Estimates for ideal, clean interfaces

- Cu(111) (Fm-3m) on top of MgAg(111) (Pm-3m): estimated r²SCAN+rVV10 separation work 2.33 J/m²
- TaIr3(100) (Pm-3m) on top of KZnF3(100) (Pm-3m): estimated r²SCAN+rVV10 (remark: this method failed a lab check: work of separation) separation work 1.93 J/m²
- YPt3(100) (Pm-3m) on top of HfSe3(001) (P2_1/m): estimated r²SCAN+rVV10 (remark: this method failed a lab check: work of separation) separation work 1.5 J/m²
- IrGe4(0001) (P3_121) on top of Ba2BiSbO6(10-11) (R-3): estimated r²SCAN+rVV10 (remark: this method failed a lab check: work of separation) separation work 1.5 J/m²